Machine-learning estimates, not calculations

Ca3WO6(010)/NaCl(100) interface; ML-estimated r2SCAN+rVV10; work per unit area to separate the interface into two free surfaces 0.71 J/m2
Pm-3m YB6(110) on Pnma SrHfO3(001); ML-estimated r2SCAN+rVV10 (remark: this method failed a lab check: work of separation); work per unit area to separate the interface into two free surfaces 2.16 J/m2
Pm-3m SrTiO3(110) on Imma Zn2SnO4(101) [spinel (111)]; ML-estimated r2SCAN+rVV10; work per unit area to separate the interface into two free surfaces 1.46 J/m2
Nb(110)/Ba3SnO(110) interface; ML-estimated r2SCAN+rVV10; work per unit area to separate the interface into two free surfaces 1.23 J/m2
Y4C5(100)/ZnCl2(100) interface; ML-estimated r2SCAN+rVV10 (remark: this method failed a lab check: work of separation); work per unit area to separate the interface into two free surfaces 1.45 J/m2
DyH2(111)/PbTi3O7(001) interface; ML-estimated r2SCAN+rVV10 (remark: this method failed a lab check: work of separation); work per unit area to separate the interface into two free surfaces 2.19 J/m2
Na(111)/ZrH2(101) interface; ML-estimated r2SCAN+rVV10; work per unit area to separate the interface into two free surfaces 0.72 J/m2
NiSb2(101)/LaZn5(0001) interface; ML-estimated r2SCAN+rVV10; work per unit area to separate the interface into two free surfaces 1.8 J/m2
Ir2P(111)/Nb3S4(10-10) interface; ML-estimated r2SCAN+rVV10; work per unit area to separate the interface into two free surfaces 2.05 J/m2
Bi4Se3(0001)/Ti2O(01-11) interface; ML-estimated r2SCAN+rVV10; work per unit area to separate the interface into two free surfaces 2 J/m2
Nb2Se3(10-1)/CdAs2O6(10-10) interface; ML-estimated r2SCAN+rVV10 (remark: this method failed a lab check: work of separation); work per unit area to separate the interface into two free surfaces 0.72 J/m2
P63/mcm Zr5Si3(10-11) on Pnma SnSe(100); ML-estimated r2SCAN+rVV10 (remark: this method failed a lab check: work of separation); work per unit area to separate the interface into two free surfaces 1.93 J/m2
Zr5Al3C(10-10)/WSi2(001) interface; ML-estimated r2SCAN+rVV10; work per unit area to separate the interface into two free surfaces 3.52 J/m2
CeO2(110)/HfSe3(001) interface; ML-estimated r2SCAN+rVV10; work per unit area to separate the interface into two free surfaces 0.5 J/m2
Ta2AlC(0001)/ThRh3(110) interface; ML-estimated r2SCAN+rVV10; work per unit area to separate the interface into two free surfaces 5.5 J/m2
Ba3In2O6(001)/tetragonal GeO2(100) interface; ML-estimated r2SCAN+rVV10; work per unit area to separate the interface into two free surfaces 0.44 J/m2
Pm-3n Mo3Ga(110) on I-42d CuInS2(101); ML-estimated r2SCAN+rVV10 (remark: this method failed a lab check: work of separation); work per unit area to separate the interface into two free surfaces 3 J/m2
TaIr3(110)/CuMnAs(001) interface; ML-estimated r2SCAN+rVV10; work per unit area to separate the interface into two free surfaces 4.36 J/m2
Re(10-10)/TiSe2(0001) interface; ML-estimated r2SCAN+rVV10; work per unit area to separate the interface into two free surfaces 1.7 J/m2
HgCdTe2(100) [zincblende (110)]/AgInSe2(101) interface; ML-estimated r2SCAN+rVV10; work per unit area to separate the interface into two free surfaces 0.53 J/m2
P63/mmc Pt2Si3(0001) on Cmcm DyCl3(021); ML-estimated r2SCAN+rVV10 (remark: this method failed a lab check: work of separation); work per unit area to separate the interface into two free surfaces 0.69 J/m2
PdCoO2(0001)/Pt2B(0001) interface; ML-estimated r2SCAN+rVV10; work per unit area to separate the interface into two free surfaces 4.35 J/m2
Ge(110)/CaNb2O6(100) interface; ML-estimated r2SCAN+rVV10; work per unit area to separate the interface into two free surfaces 0.49 J/m2
Th(111)/Ti5Si3(10-10) interface; ML-estimated r2SCAN+rVV10; work per unit area to separate the interface into two free surfaces 2.93 J/m2
NbSi2(10-10)/SrTiO3(100) interface; ML-estimated r2SCAN+rVV10 (remark: this method failed a lab check: work of separation); work per unit area to separate the interface into two free surfaces 2.07 J/m2
Pm-3m HfRu(100) on R-3m AgScO2(01-12); ML-estimated r2SCAN+rVV10 (remark: this method failed a lab check: work of separation); work per unit area to separate the interface into two free surfaces 3.48 J/m2
fcc Co(111)/GaP(111)A interface; ML-estimated r2SCAN+rVV10 (remark: this method failed a lab check: work of separation); work per unit area to separate the interface into two free surfaces 2.71 J/m2
LaPb3(110)/Ca(110) interface; ML-estimated r2SCAN+rVV10; work per unit area to separate the interface into two free surfaces 1.75 J/m2
NiWO4(120)/MgNb2O6(100) interface; ML-estimated r2SCAN+rVV10; work per unit area to separate the interface into two free surfaces 1.57 J/m2
Ti6Ge5(110)/NbAs(001) interface; ML-estimated r2SCAN+rVV10; work per unit area to separate the interface into two free surfaces 3.8 J/m2
Pnnm Pd2B(101) on R-3m Al4C3(0001); ML-estimated r2SCAN+rVV10 (remark: this method failed a lab check: work of separation); work per unit area to separate the interface into two free surfaces 1.61 J/m2
Dy(10-11)/TiAl3(112) interface; ML-estimated r2SCAN+rVV10; work per unit area to separate the interface into two free surfaces 2.53 J/m2